ML-DFT (r2SCAN) predicts that ZnO(10-10) with a NbSi2 overlayer has a specific interfacial energy of 1.26 J/m². ML-DFT (r2SCAN) predicts that Y9Mg9Si2N4 in Cmcm has a plasma energy of 2.04 eV. ML-DFT (r2SCAN) predicts that Ho4Rh7Ge6 in P3m1 has a formation energy of -0.97 eV per atom. ML-DFT (r2SCAN) predicts that CaPdCu4 in P-62c has a bulk elastic modulus of 110 GPa. ML-DFT (r2SCAN) gives a (012)-oriented surface of Ir11Zn6B6 in Pmmm a surface energy of 1.96 J/m². ML-DFT (r2SCAN) gives Nb4Ga4Si2C9 in P4/m a formation energy of -0.11 eV per atom. ML-r2SCAN+rVV10 predicts that ZrRu(110) on a WSe2(0001) substrate, lattice match 2 (remark: this method failed a lab check) has an interfacial work of separation of 1.24 J/m². ML-r2SCAN+rVV10 predicts that amorphous Hf61Na23Si16 oxide (remark: a learned potential made the glass) has a formation energy E_f of -3.40 eV per atom. ML-r2SCAN with HSE06 band edges predicts that Nb3Pt on Si(001), with segregated In (remark: this method failed a lab check) has a Φ_Bn of 0.45 eV. ML-DFT (r2SCAN) gives SrF2Al5 in Immm a plasma energy of 4.22 eV. ML-hybrid DFT (HSE06) predicts that the (011) surface of Y2WO6 in P212121 (from the bulk band edges) has an IP of 7.81 eV. ML-r2SCAN+rVV10 gives amorphous Sr75Al25 oxynitride with 65% N (remark: a learned potential made the glass) a Young's modulus E of 56 GPa. ML-hybrid DFT (HSE06) predicts that Cs2NaRh(SN)6 in P21/c has an electronic contribution to the dielectric constant of 3.48. ML-DFT (r2SCAN) predicts that a neutral N vacancy in Ti5MoN6 in C2/m (N-rich) has a formation energy of 1.95 eV. an ML model of a learned potential gives SiO2-Al2O3-La2O3 glass (molar ratio 71:20.6:8.4) a density of 2.96 g cm⁻³. ML-DFT (r2SCAN) predicts that TiFePd6 in P63/mmc has an estimated band gap of 0.00 eV. ML-DFT (r2SCAN) predicts that CsBaAs in F-43m has a bulk elastic modulus of 19.9 GPa. ML-r2SCAN+rVV10 predicts that C3H16N2O8P2 in C2/c has a m_h* of 18.9 m_e. ML-r2SCANh gives Rb3DyO3 in Pm-3m an ε_s of 10.6. ML-r2SCAN with HSE06's shift gives SiO2-Y2O3-B2O3 glass (molar ratio 75:20.6:4.4) (remark: a learned potential made the glass; this method failed a lab check) an estimated optical band gap (Tauc) of 6.53 eV. ML-DFT (r2SCAN) predicts that Re4Hf5 in I4/mmm has a shear modulus of 89 GPa. ML-r2SCAN+rVV10 gives the (11-20) surface of Hf9GeAs8 in P-6m2 a work function Φ of 3.96 eV. ML-hybrid DFT (HSE06) predicts that a (11-26)-oriented surface of Cs10Ge4Te3 in R3m (from the bulk band edges) has an IP of 2.49 eV. ML-r2SCAN+U, with HSE06's ε∞ predicts that VGaLuO5 in Pnnm has an ε_s of 17.2.